These calculated values have been blurred a little, so none is exact

approximate HSE run on monoclinic HfO2 (P21/c), N on O's site (remark: the host may rearrange around N_O(+6); N_O(+6) may not be converged; N_O(+5) may not be converged) finished: (6+/5+) charge transition level above the VBM = 0.56 eV